Learned estimates of DFT results for real and hypothetical materials.

ML-DFT-r2SCAN run on N-terminated diamond (111) covered by ScSi finished: interface energy = 3.79 J/m²
ML-DFT-r2SCAN run on AlSb (001) covered by Ti₃Pt₅ finished: interface energy = 0.41 J/m²
ML-DFT-r2SCAN run on 6H-SiC (0001) covered by PdCoO₂ finished: interface energy = -3.76 J/m²
ML-DFT-r2SCAN run on AlGaAs₂ (110) covered by TaIr finished: interface energy = 1.15 J/m²
ML-DFT-r2SCAN run on Sc5Si3 on Si(001), with segregated Y finished: interface energy = 0.51 J/m²
ML-DFT-r2SCAN run on NbZn3 on InGaAs2(001) finished: interface energy = 0.83 J/m²
ML-DFT-r2SCAN run on 3C-SiC (001) covered by Y₃Si₅ finished: interface energy = 1.87 J/m²
ML-DFT-r2SCAN run on GaP (110) covered by LaNi₃ finished: interface energy = -0.99 J/m²
ML-DFT-r2SCAN run on TaNi2 on GaN(000-1) finished: interface energy = 1.68 J/m²
ML-DFT-r2SCAN run on Hf5Ge3 on diamond(111) finished: interface energy = 3.05 J/m²
ML-DFT-r2SCAN run on AlGaAs₂ (001) covered by W finished: interface energy = 2.07 J/m²
ML-DFT-r2SCAN run on GaSb (110) covered by Ca finished: interface energy = -2.90 J/m²